# Properties predicted by machine learning (not simulated directly)

Formula  Space group  System  Method  E_vac − E_VBM [eV]
Tl3AsO4(11-20)  P6_3  from the bulk band edges  ML-DFT (r2SCAN)  5.51